Q: What does ML-r²SCAN+rVV10 with HSE06 band edges give for a Ti (0001) contact on ScF3 (100) (remark: this method failed a lab check)?
A: The electron Schottky barrier is 1.76 eV.

Task: estimate the ML-r²SCAN+rVV10 with HSE06 band edges result for F_O in Gd2UHfO8 (space group R-3m, no. 166) (remark: further charges may be stable).
Answer: E(1+/0) - E_VBM 2.46 eV

Task: estimate the ML-r2SCAN meta-GGA result for Be2SrB6O12 (space group R-3c, no. 167) (remark: without LO-TO splitting).
Answer: top zone-centre optical mode 1566 cm⁻¹

Task: estimate the ML-r²SCAN+rVV10 result for CsKAgBr3 (space group Pnc2, no. 30).
Answer: average electron effective mass 0.43 m₀